# Estimates from a network trained on simulations for real and hypothetical materials (not first-principles results)

According to an ML model of a dielectric-dependent hybrid+SOC, the interface of La0.5Y0.5Ga0.5Lu0.5O3 with K0.5Na0.5NbO3, strained to K0.5Ag0.5NbO3 (001) (remark: this method failed a lab check) has a conduction band step from La0.5Y0.5Ga0.5Lu0.5O3 to K0.5Na0.5NbO3 of -3.70 eV.

According to ML-HSE06 hybrid DFT, amorphous germanium-antimony-sulfur (41 at.% Ge, 52 at.% Sb and 7 at.% S) (remark: a learned potential made the glass) has a predicted band gap (tail states excluded) of 1.26 eV.

According to ML-r2SCAN meta-GGA, PbAl2O4 in Ama2 has an enthalpy of formation of -2.72 eV per atom.

At the ML-r²SCAN+rVV10 with HSE06 band edges level, GeTe (100) (Fm-3m) on Ba2MgWO6 (110) (Fm-3m) shows a valence band step from Ba2MgWO6 to GeTe of 3.80 eV.

According to ML-HSE06 hybrid DFT, the CaBi2O4(0001) surface in R-3m (from the bulk band edges) has an IP of 5.04 eV.

According to ML-r2SCAN meta-GGA, a-La20.9Hf14.7Al3.1O53.4N8 (remark: a learned potential made the glass) has a static k value of 22.7.

According to ML-r2SCAN meta-GGA, Zn3V2O8 in P63/m (remark: without LO-TO splitting) has a highest-frequency Γ mode without LO–TO splitting of 937 cm^-1.

According to ML-r²SCAN+rVV10 with HSE06 band edges, single-layer MoSi2N4 contacted by Ag (111) (remark: this method failed a lab check) has an n-type Schottky barrier height of 0.12 eV.

At the ML-r²SCAN+U level, Sr2FeSbO6 in I4/m (remark: without LO-TO splitting) shows a highest-frequency Γ mode without LO–TO splitting of 768 cm^-1.

According to ML-r2SCAN meta-GGA, titanium-cobalt-hafnium-phosphorus amorphous alloy (52 at.% Ti, 20 at.% Co, 10 at.% Hf and 18 at.% P) (remark: a learned potential made the glass; the modulus is about 15% above a fully relaxed glass's) has an E of 134 GPa.

According to ML-r²SCAN+rVV10, Tl3LaS3 in P21/m has a hole effective mass mp* of 0.61 m0.

At the ML-r2SCAN meta-GGA level, Al2Zn2Cu7O in P1 shows an enthalpy of formation of -0.35 eV per atom.

According to ML-r²SCAN+rVV10 with HSE06 band edges, single-layer α-In2Se3 (octahedral In down) contacted by Y (0001) (remark: this method failed a lab check) has an n-type Schottky barrier height of 0.05 eV.

According to ML-DD-RSH-CAM, V_Br in TiNBr in R-3m (remark: further charges may be stable) has a charge-state transition level (+/0) referenced to the VBM of 1.51 eV.

At the ML-r2SCAN meta-GGA level, LiPtAsS2 in P21 (remark: without LO-TO splitting) shows a highest-frequency Γ mode without LO–TO splitting of 410 cm^-1.

According to ML-r²SCAN0, K2Rb4Pb3F18 in P-3m1 has an enthalpy of formation of -2.63 eV per atom.